Output of a DFT surrogate for possibly hypothetical materials (not simulated directly).

Q: What does ML-HSE06 give for Fe6O11 in P-1?
A: The linear birefringence is 0.52.

Q: What does ML-r2SCAN give for AgZn2AlO4 in I-42m?
A: The linear birefringence is 0.03.

Q: What does ML-r²SCAN and HSE06 give for V2ZnHf2F14 in C2/m?
A: The linear birefringence is 0.02.

Q: What does ML-r2SCAN give for Ba₂SrGa₂O₆ in I4/mmm?
A: The linear birefringence is 0.08.

Q: What does ML-r²SCAN and r²SCAN+rVV10 give for ZrGeS₃Se in Cmc2₁?
A: The linear birefringence is 0.60.

Q: What does ML-HSE06 give for Ca₆N₂Te₃ in I4/mmm?
A: The linear birefringence is 0.04.

Task: estimate the ML-HSE06 result for Ca₂Nb₃O₈ in P6₃.
Answer: linear birefringence 0.63

Q: What does ML-HSE06 give for V6Zn2Ni3O17 in Pc?
A: The linear birefringence is 0.18.

Task: estimate the ML-r²SCAN, of the electrons alone, at long wavelengths result for Ca₂TiPb₂₄O₃₈ in Pbam.
Answer: linear birefringence 0.06

Task: estimate the ML-r²SCAN and PBEsol+U result for Rb₂CoGeS₄ in I4̄2m.
Answer: linear birefringence 0.32

Q: What does ML-r²SCAN+U and HSE06 give for CrOs3(AsO4)6 in R3?
A: The linear birefringence is 0.05.

Task: estimate the ML-r2SCAN result for SrVF₇ in P1̄.
Answer: linear birefringence 0.05